According to ML-r2SCAN meta-GGA, the neutral Ga vacancy (V_Ga) in Pt4Zn4Ga3 [Immm] (Ga-rich) has a ΔEf of 1.05 eV.
At the ML-r2SCAN+rVV10 level, the neutral S vacancy (V_S) in In2Ga2Ge2S5 [Cmcm] (S-rich) shows a ΔEf of 2.41 eV.